Ti4Co7Si6 (Im-3m), (110) surface by ML-r²SCAN → work function Φ 4.3 eV